Estimates, from a fitted model

pretty sure the ML-estimated fundamental band gap of Cu<sub>2</sub>IrO<sub>4</sub> is 0.63 electron-volts
Take the ML-estimated band gap of Ba<sub>0.4</sub>Sr<sub>1.6</sub>ZnWO<sub>6</sub> to be 3.6 electron-volts.